Machine-learning estimates, not calculations

* diamond cubic Si (Fd-3m), nearest-neighbor pair of Sr replacing a Si atom and an Au_Si substitution: ML-estimated HSE06 (remark: shallow levels aren't counted) thermodynamic 0/-1 level above the valence band 0.67 eV
* ferroelectric orthorhombic HfO2, B on the Hf sublattice and a single H interstitial on neighbouring sites: ML-HSE06 (remark: shallow levels aren't counted) 0/-2 charge-state transition energy above the VBM 4.24 eV
* rutile SnO2 (P42/mnm), Be substituting for Sn and one Ga atom in place of a host Sn atom on neighbouring sites: ML-estimated HSE06 binding energy when E_F lies at the conduction band's bottom -0.67 eV
* CuAu-I ordered InGaAs2 (P-4m2), W on In's site next to a vacancy of Ga, an ordered alloy: ML-HSE06 fixed-charge binding energy for W_In(+2) + v_Ga(-1) → W_In–v_Ga(+1) 1.38 eV
* germanium, Pd substituting for Ge paired with Te substituting for Ge: ML-HSE06 neutral complex dissociation energy 1.96 eV
* hexagonal BN, Be at a site normally held by B directly beside P at a site normally held by N: ML-estimated HSE06 (remark: shallow levels aren't counted) (+3/+2) level measured from the valence band maximum 0.47 eV
* monoclinic ZrO2 (P21/c), nearest-neighbour pair of B substituting for Zr and substitutional F on the O site: ML-estimated HSE06 defect-pair binding energy for B_Zr(-1) + F_O(+1) → B_Zr–F_O(0) 0.79 eV
* β-Ga2O3, Ga vacancy with a single Cu interstitial as its nearest neighbour: ML-predicted HSE06 pair binding energy at total charge +2 2.47 eV
* 3C-SiC (F-43m), one Zn atom in place of a host Si atom next to the Na-on-C substitution: ML-HSE06 (remark: shallow levels aren't counted) (+2/+1) level measured from the valence band maximum 0.41 eV
* quartz-type GeO2, Sc in place of one Ge atom beside F substituting for O: surrogate HSE06 binding energy (attraction positive) for F_O(-1) + Sc_Ge(-1) → F_O–Sc_Ge(-2) -0.2 eV
* Al2O3 (R-3c), Sn_i^+2, corundum: ML-r2SCAN diffusion barrier 2.51 eV
* zinc-blende SiGe (F-43m), nearest-neighbor pair of an extra, interstitial O atom and a Cr atom occupying a Si site, an ordered alloy: ML-predicted HSE06 E_B (neutral) 0.42 eV
* diamond, Be substituting C and migrating via a C vacancy, q = -2: estimated HSE06 hopping barrier for long-range diffusion 4.79 eV
* bulk 2H-MoS2, In_Mo-Ni_i complex: ML-HSE06 neutral binding energy 1.49 eV
* anatase (TiO2), single In atom replacing Ti and one Ca atom in place of a host Ti atom on neighbouring sites: estimated HSE06 binding energy evaluated at mid-gap -0.22 eV
* sphalerite ZnSe, complex of Be substituting for Zn and the B_Zn substitutional defect at nearest-neighbour separation: ML-HSE06 binding energy with pair and constituents neutral 0.07 eV
* MgO (Fm-3m), K on the Mg site next to a Ni atom at an interstitial site: ML-estimated HSE06 binding energy of the neutral pair 4.07 eV
* crystalline InGaZnO4, with Ga and Zn ordered in rows, Sr on the In sublattice as a nearest neighbour of Zn at a site normally held by Ga: ML-predicted HSE06 complex binding energy for total charge -2 -0.36 eV
* tetragonal O$_{3}$SrTi, complex of a vanadium interstitial defect and carbon substituting for oxygen: ML-predicted DFT-HSE06 (remark: shallow levels aren't counted) ε(6+/5+) − E$_{v}$ 2.2 eV
* wurtzite AlN, Lu_Al-Sr_Al complex: estimated HSE06 (remark: shallow levels aren't counted) (+1/0) level measured from the valence band maximum 0.77 eV
* wurtzite ZnO, Ni at an interstitial site adjacent to the Al_Zn substitutional defect: ML-estimated HSE06 fixed-charge binding energy (q = +3) -1.28 eV
* HfZrO4 (Pc), nearest-neighbour pair of the Mn-on-Hf substitution and a vacancy left by a missing O atom, an ordered alloy: ML-HSE06 (remark: shallow levels aren't counted) location of ε(+4/+3) above the valence band edge 0.39 eV
* zircon, ZrSiO4, nearest-neighbor pair of substitutional zinc on the zirconium sublattice and barium on the zirconium site: ML-predicted HSE06 (remark: shallow levels aren't counted) E_C − ε(0/-1) 5.41 eV
* cuprite Cu2O, nearest-neighbour pair of F occupying one O site and the Cl-on-O substitution: ML-predicted HSE06 binding energy (positive if they attract) (Cl_O(-1) + F_O(-1) → Cl_O–F_O(-2)) -0.18 eV
* BAs, interstitial Ta atom with charge 0, zinc-blende: estimated r2SCAN energy barrier for diffusion (excluding formation) 2.63 eV
* zinc-blende GaP, Sn_int^0: ML-r2SCAN migration barrier 1 eV
* β-Si3N4, nearest-neighbor pair of Zr in place of one Si atom and P replacing a N atom: ML-predicted HSE06 binding energy for P_N(+2) + Zr_Si(0) + h⁺ → P_N–Zr_Si(+3) 1.64 eV
* 2H-WSe2 (P63/mmc), Sr replacing a W atom paired with Te on the Se site: ML-estimated HSE06 binding energy of the pair in charge state +1 0.43 eV
* zinc-blende GaAs (F-43m), nearest-neighbour pair of S occupying one As site and Zr substituting for Ga: estimated HSE06 complex binding energy, S_As(+1) + Zr_Ga(+1) + 2 e⁻ → S_As–Zr_Ga(0) 0.33 eV
* Sc2O3, Cu_Sc–V_Sc pair in the -5 charge state, bixbyite: ML-predicted HSE06 migration energy 2.21 eV
* tungstenite (WS2) (P63/mmc), Si substituting for W immediately neighbouring the Cl_S substitutional defect: ML-HSE06 binding energy in the neutral charge state 1.76 eV
* wurtzite BeO, B_Be-B_Be pair: ML-estimated HSE06 (remark: shallow levels aren't counted) -4/-5 level relative to the VBM 9.47 eV